These calculated values have been blurred a little, so none is exact

Formula, System, Method, "Association energy (F_O• + Nb_Hf• -> (F_O–Nb_Hf)••, positive = bound) [eV]"
monoclinic hafnium oxide, niobium-fluorine pair (Nb_Hf–F_O), approximate HSE06 hybrid DFT, -0.56